Estimates, from a fitted model

For each compound: ML-estimated volume per atom [Å³]; ML-estimated heat of formation [eV/atom]; ML-estimated temperature of fusion [kelvin]
ZnBrF | 19.86 -1.85 818
KCa3C2O7F3 | 13.18 -2.85 1328
Cr0.9Ni0.1 | 12.03 0.07 1745
CePd3P (P4/nmm, tetragonal) | 17.61 -1.00 1464
AlTiIr | 15.25 -0.84 1888
Na4SnHF9 | 13.07 -2.77 801
Cs3MnBi3SeO9 | 20.6 -1.53 1025
Gd3HfBi5 (P63/mcm, hexagonal) | 28.1 -0.83 1545
Ta4Ge4Mo2O23 | 14.75 -2.38 1492
Ce4AlGaS9 | 23.4 -2.05 1790
Ba2Mg3O4Cl2 | 17.07 -2.97 1601
Te6Nb5O | 23.6 -0.77 1558
Co3Ga | 11.72 -0.17 1369
C4H7O2P3Te | 13.43 -0.21 433
RbPrS2O8 | 13.93 -2.37 1155
RbAsPbS4 | 27.8 -0.57 784